Estimated by a model fitted to DFT

Task: estimate the ML-r²SCAN+rVV10 result for the bcc Cr(111)/rutile CoF2(101) interface (remark: this method failed a lab check: work of separation).
Answer: interface separation energy 1.62 J/m2

Q: What does ML-r²SCAN+rVV10 give for the cubic LaPd3(100)/monoclinic TiS3(001) interface (remark: this method failed a lab check: work of separation)?
A: The interface separation energy is 1.78 J/m2.